Machine-learning estimates, not calculations

ML-predicted r2SCAN+rVV10 run on Fm-3m AcH2(111)/P-3m1 SrMg2Sb2(0001) (remark: this method failed a lab check: work of separation) finished: work per unit area to separate the interface into two free surfaces = 0.89 J/m²